Rough figures, taken from calculations and perturbed at random

| compound | space group | system | theory | remark | result |
|---|---|---|---|---|---|
| monoclinic ZrO2 | - | nearest-neighbor pair of Ga at a Zr site and a F_O substitution | approximate HSE06 | - | energy lowering upon pairing, F_O(+1) + Ga_Zr(-1) → F_O–Ga_Zr(0) 1.17 eV |
| Hf0.5Zr0.5O2 in hafnia's polar orthorhombic form, with Hf and Zr in alternate (001) planes | - | F atom occupying an O site paired with a Mg_Hf substitution | approximate HSE06 | the host may rearrange around F_O–Mg_Hf(+1); the host may rearrange around Mg_Hf(0) | energy released by the reaction F_O(+1) + Mg_Hf(0) → F_O–Mg_Hf(+1) 0.95 eV |
| diamond cubic Si | Fd-3m | nearest-neighbor pair of a Ni interstitial and a Sn_Si substitution | approximate HSE06 | Sn_Si–Ni_i(0) is lower with its parts further apart | binding energy in the neutral charge state -0.48 eV |
| β-Ga2O3 | - | C_O-Li_i pair | approximate HSE06 | - | binding energy for C_O(-2) + Li_i(+1) → C_O–Li_i(-1) 0.98 eV |
| wurtzite AlN | - | one H atom in an interstitial position directly beside the Zr_Al substitutional defect | approximate HSE06 | - | fixed-charge binding energy for Zr_Al(+1) + H_i(+1) → Zr_Al–H_i(+2) -0.49 eV |
| monoclinic HfO2 | - | F on the O sublattice immediately neighbouring an interstitial N atom | approximate HSE06 | F_O–N_i can rearrange into a lower defect; N_i can rearrange into a lower defect | fixed-charge binding energy for F_O(+1) + N_i(-1) → F_O–N_i(0) 0.66 eV |
| 4H-SiC | - | N_C-H_i pair | approximate HSE06 | - | binding energy for all-neutral constituents 3.01 eV |
| θ-Al2O3 | - | H_i-H_i pair | approximate HSE06 | - | binding energy of the complex formed via H_i(-1) + H_i(-1) → H_i–H_i(-2) 0.11 eV |
| α-quartz SiO2 | - | Sn substituting for Si directly beside one Sn atom in place of a host Si atom | approximate HSE06 | - | binding energy for all-neutral constituents -0.38 eV |